Machine-learning estimates for known or invented materials (not first-principles results)

We ran ML-r2SCAN on Zr₀.₄₈W₀.₀₈Ta₀.₀₇B₀.₃₇ metallic glass (remark: a learned potential made the glass) and found that its formation energy relative to the pure elements is -0.24 eV/atom.